crystal	space group	method	result
rhombohedral Na2HgWF8	R-3	ML-r²SCAN shifted to the HSE06 gap	refractive index at 589 nm (E ⊥ c) 1.62
cubic Cd4Bi6O12Se	I-43m	ML-r2SCAN	max. energy harvesting FoM 0.47 GPa